At the ML-r2SCAN+U level, CoGa(PO4)2 in P21/m shows a logarithmic volume derivative of the magnetic moment of 0.02.